Approximate values from a learned model for materials that may not exist:

| Crystal | Symmetry | System | Method | Result |
|---|---|---|---|---|
| tetragonal Ni$_{2}$Nb$_{2}$Zn$_{3}$Sn | I$\bar{4}$2d, no. 122 | (102) facet | ML-RPBE | energy of adsorption of OH (GGA-RPBE) -1.29 eV |
| orthorhombic GaAl$_{3}$P$_{4}$ | Pmn2$_{1}$, no. 31 | (230) facet | an ML model of the study of adsorption in HSE06+D4 (starting from r²SCAN's structures) | OH adsorption energy (HSE06+D4) -0.09 eV |
| orthorhombic ThZr$_{4}$N$_{6}$ | Cmcm, no. 63 | (130) facet | an ML model of the study of adsorption in HSE06+D4 (starting from r²SCAN's structures) | CO adsorption energy (HSE06+D4) -1.63 eV |
| orthorhombic Co$_{4}$AlSe$_{4}$ | Amm2, no. 38 | (001) facet | ML-RPBE | S adsorption energy (RPBE) 0.81 eV |
| tetragonal VGa$_{3}$Si$_{2}$Ni$_{6}$ | P4/mmm, no. 123 | (111) facet | ML-RPBE | energy of adsorption of CO (GGA-RPBE) -1.28 eV |
| In2Ni3Sn | P4/nmm | (001) surface | ML-r2SCAN meta-GGA | H adsorption energy (r2SCAN) -0.13 eV |
| tetragonal Pt$_{7}$CuGe$_{2}$ | I4/mmm, no. 139 | (312) facet | ML-r2SCAN meta-GGA | H adsorption energy (r2SCAN) -0.62 eV |
| orthorhombic TiY$_{3}$Au$_{2}$ | Pmc2$_{1}$, no. 26 | (112) facet | an ML model of the study of adsorption in HSE06+D4 (starting from r²SCAN's structures) | H$_{2}$O adsorption energy (HSE06+D4) -1.20 eV |